Surrogate-model predictions

orthorhombic LaFeO₃(110)/cubic AlP(110) interface
functional: ML-predicted r2SCAN+rVV10
work of separation: 1.72 J/m²

fcc Rh(100)/A15 Nb₃Au(100) interface
functional: ML-predicted r2SCAN+rVV10
work of separation: 5.51 J/m²

P42/n Nb3Si(110) on R-3 MgTiO3(10-14)
functional: ML-predicted r2SCAN+rVV10
remark: this method failed a lab check: work of separation
work of separation: 2.19 J/m²

tetragonal Hf₃Te₂(001)/rhombohedral Sb₂Te₂Se(0001) interface
functional: ML-predicted r2SCAN+rVV10
remark: this method failed a lab check: work of separation
work of separation: 0.31 J/m²